Estimated by a model fitted to DFT

{"formula": "R32 Ni3Se2 (10-11)/I4/mmm Hf3Te2 (001) junction", "xc": "surrogate r2SCAN+rVV10", "work per unit area to separate the interface into two free surfaces [J/m^2]": 0.41}
{"formula": "Fd-3m LaPt2 (100)/P6_3mc MoN (10-10) junction", "xc": "surrogate r2SCAN+rVV10", "work per unit area to separate the interface into two free surfaces [J/m^2]": 2.87}
{"formula": "Fm-3m Pb(100) on F-43m CdS(110)", "xc": "surrogate r2SCAN+rVV10", "remark": "this method failed a lab check: work of separation", "work per unit area to separate the interface into two free surfaces [J/m^2]": 0.49}
{"formula": "I4/mmm Na2HgO2 (110)/Fm-3m K2PdCl6 (100) junction", "xc": "surrogate r2SCAN+rVV10", "work per unit area to separate the interface into two free surfaces [J/m^2]": 0.23}
{"formula": "Fd-3m HfMo2 (110)/P4/nmm ZrS (001) junction", "xc": "surrogate r2SCAN+rVV10", "work per unit area to separate the interface into two free surfaces [J/m^2]": 2.3}
{"formula": "Fm-3m Rh(100) on Pnma Ru2Si(001)", "xc": "surrogate r2SCAN+rVV10", "work per unit area to separate the interface into two free surfaces [J/m^2]": 4.84}
{"formula": "P-3m1 MgO2H2 (0001)/P-3m1 Rb2PtC2 (11-20) junction", "xc": "surrogate r2SCAN+rVV10", "work per unit area to separate the interface into two free surfaces [J/m^2]": 0.46}
{"formula": "F-43m TiPtGe(110) on F-43m InAs(100)", "xc": "surrogate r2SCAN+rVV10", "work per unit area to separate the interface into two free surfaces [J/m^2]": 2.34}
{"formula": "Pbcn V2C (010)/P-31m Li2ZrF6 (10-10) junction", "xc": "surrogate r2SCAN+rVV10", "remark": "this method failed a lab check: work of separation", "work per unit area to separate the interface into two free surfaces [J/m^2]": 1.34}
{"formula": "P-3m1 TiTe2(0001) on Pm-3n Mo3Ga(110)", "xc": "surrogate r2SCAN+rVV10", "work per unit area to separate the interface into two free surfaces [J/m^2]": 2.02}
{"formula": "Fm-3m PbSe (100)/P4/nmm LaOBr (001) junction", "xc": "surrogate r2SCAN+rVV10", "work per unit area to separate the interface into two free surfaces [J/m^2]": 0.44}
{"formula": "Cc Ga2Se3 (010)/Pnma Sb2S3 (101) junction", "xc": "surrogate r2SCAN+rVV10", "work per unit area to separate the interface into two free surfaces [J/m^2]": 0.31}
{"formula": "Im-3m Mo (110)/Pbam Bi2Al4O9 (010) junction", "xc": "surrogate r2SCAN+rVV10", "remark": "this method failed a lab check: work of separation", "work per unit area to separate the interface into two free surfaces [J/m^2]": 1.57}
{"formula": "Pm-3n Mo3Si (100)/Pm-3m YAg (110) junction", "xc": "surrogate r2SCAN+rVV10", "work per unit area to separate the interface into two free surfaces [J/m^2]": 2.98}
{"formula": "C2/m CoGe(100) on P63/mmc TlInS2(0001)", "xc": "surrogate r2SCAN+rVV10", "remark": "this method failed a lab check: work of separation", "work per unit area to separate the interface into two free surfaces [J/m^2]": 0.78}
{"formula": "Fm-3m Ac (110)/I4_1/a CaMoO4 (001) junction", "xc": "surrogate r2SCAN+rVV10", "remark": "this method failed a lab check: work of separation", "work per unit area to separate the interface into two free surfaces [J/m^2]": 1.21}
{"formula": "R-3c GaF3 (01-12)/C2/c Al2Ge2O7 (11-1) junction", "xc": "surrogate r2SCAN+rVV10", "work per unit area to separate the interface into two free surfaces [J/m^2]": 0.88}
{"formula": "P-31c Ti3O(10-11) on Fm-3m Al(110)", "xc": "surrogate r2SCAN+rVV10", "work per unit area to separate the interface into two free surfaces [J/m^2]": 3.75}
{"formula": "Fdd2 Y3Ge5 (010)/P4/mmm FePt (001) junction", "xc": "surrogate r2SCAN+rVV10", "work per unit area to separate the interface into two free surfaces [J/m^2]": 3.35}
{"formula": "P6222 NbSi2(0001) on Pnma PtSi(101)", "xc": "surrogate r2SCAN+rVV10", "work per unit area to separate the interface into two free surfaces [J/m^2]": 3.43}
{"formula": "Fm-3m PrH2 (110)/I4/mmm Bi2O2Se (112) junction", "xc": "surrogate r2SCAN+rVV10", "remark": "this method failed a lab check: work of separation", "work per unit area to separate the interface into two free surfaces [J/m^2]": 1.72}
{"formula": "C2/m CuAl (10-1)/C2/m MnPS3 (001) junction", "xc": "surrogate r2SCAN+rVV10", "remark": "this method failed a lab check: work of separation", "work per unit area to separate the interface into two free surfaces [J/m^2]": 0.58}
{"formula": "Fm-3m Ag(100) on Pm-3m PrCd(111)", "xc": "surrogate r2SCAN+rVV10", "work per unit area to separate the interface into two free surfaces [J/m^2]": 1.94}
{"formula": "P6_3/mmc Sr (10-11)/P6_3/mmc V2AlC (0001) junction", "xc": "surrogate r2SCAN+rVV10", "work per unit area to separate the interface into two free surfaces [J/m^2]": 1.97}
{"formula": "P6_3/mmc AgAlO2 (10-10)/Pm-3m CsAu (110) junction", "xc": "surrogate r2SCAN+rVV10", "work per unit area to separate the interface into two free surfaces [J/m^2]": 0.64}
{"formula": "Pm-3m ScPd3 (100)/R-3m Ca2AsI (10-14) junction", "xc": "surrogate r2SCAN+rVV10", "remark": "this method failed a lab check: work of separation", "work per unit area to separate the interface into two free surfaces [J/m^2]": 1.52}
{"formula": "Pm-3m Cu3Au (100)/Fm-3m HfC (100) junction", "xc": "surrogate r2SCAN+rVV10", "work per unit area to separate the interface into two free surfaces [J/m^2]": 2.64}
{"formula": "Fd-3m LaMg2 (100)/P6_3/mmc PdTe (10-11) junction", "xc": "surrogate r2SCAN+rVV10", "work per unit area to separate the interface into two free surfaces [J/m^2]": 2.62}
{"formula": "Fm-3m HfN (100)/Pnma BiF3 (010) junction", "xc": "surrogate r2SCAN+rVV10", "remark": "this method failed a lab check: work of separation", "work per unit area to separate the interface into two free surfaces [J/m^2]": 2.46}
{"formula": "I4/mmm In (110)/P-3m1 Ta2C (01-11) junction", "xc": "surrogate r2SCAN+rVV10", "work per unit area to separate the interface into two free surfaces [J/m^2]": 2.22}
{"formula": "Pm-3m LaB6 (111)/P3_121 GeO2 (10-10) junction", "xc": "surrogate r2SCAN+rVV10", "remark": "this method failed a lab check: work of separation", "work per unit area to separate the interface into two free surfaces [J/m^2]": 2.57}
{"formula": "Fm-3m VH2 (110)/Fd-3m Ge (110) junction", "xc": "surrogate r2SCAN+rVV10", "remark": "this method failed a lab check: work of separation", "work per unit area to separate the interface into two free surfaces [J/m^2]": 2.19}